Machine-learning estimates, not calculations

Compound	Symmetry	Case	Theory	Result
wurtzite gallium(III) nitride	P63mc	substitutional Na impurity at the Ga site complexed with an interstitial Cl atom	ML-HSE06	binding energy (positive if they attract) (Na_Ga(0) + Cl_i(+1) → Na_Ga–Cl_i(+1)) 1.37 eV
beta-gallium(III) oxide	-	substitutional In impurity at the Ga site complexed with a substitutional W impurity at the Ga site	surrogate HSE06	binding energy (positive if they attract) (between neutral defects) -0.01 eV
2H-aluminum nitride	-	substitutional Li impurity at the Al site complexed with an interstitial Cr atom	surrogate HSE06	binding energy (positive if they attract) (Li_Al(0) + Cr_i(+2) → Li_Al–Cr_i(+2)) 2.92 eV
wurtzite beryllia	-	substitutional S impurity at the O site complexed with an interstitial Cl atom	ML-predicted HSE06	binding energy (positive if they attract) (S_O(0) + Cl_i(+1) → S_O–Cl_i(+1)) 0.89 eV
zinc-blende gallium(III) arsenide	-	substitutional C impurity at the As site complexed with a substitutional Mg impurity at the Ga site	estimated HSE06	binding energy (positive if they attract) (C_As(-1) + Mg_Ga(-1) → C_As–Mg_Ga(-2)) -0.15 eV
zinc-blende CdTe	F-43m	Cd on Te's site next to I on Te's site	surrogate HSE06	binding energy (positive if they attract) (Cd_Te(+2) + I_Te(+1) → Cd_Te–I_Te(+3)) -0.4 eV
diamond (carbon)	-	B substitutional complexed with a H substitutional	estimated HSE06	binding energy (positive if they attract) (B_C(-1) + H_C(-1) + 2 h⁺ → B_C–H_C(0)) 1.66 eV
zinc-blende ZnSe	-	Se vacancy complexed with an interstitial Na atom	ML-HSE06	binding energy (positive if they attract) (Fermi level at the valence band's top) -0.69 eV
θ-Al2O3	C2/m	Mg on Al's site next to interstitial Li	surrogate HSE06	binding energy (positive if they attract) (Mg_Al(0) + Li_i(+1) → Mg_Al–Li_i(+1)) 0.3 eV
2H-molybdenum disulphide	P63/mmc	substitutional Fe impurity at the Mo site complexed with a substitutional Ga impurity at the Mo site	ML-predicted HSE06	binding energy (positive if they attract) (Fe_Mo(0) + Ga_Mo(0) → Fe_Mo–Ga_Mo(0)) 0.05 eV
ZrSiO4	I41/amd	Al on Zr's site next to interstitial Li	ML-estimated HSE06	binding energy (positive if they attract) (Al_Zr(-1) + Li_i(-1) → Al_Zr–Li_i(-2)) 0.03 eV
hexagonal boron nitride	-	substitutional F impurity at the N site complexed with a substitutional Zr impurity at the B site	ML-estimated HSE06	binding energy (positive if they attract) (F_N(-1) + Zr_B(-1) → F_N–Zr_B(-2)) 3.46 eV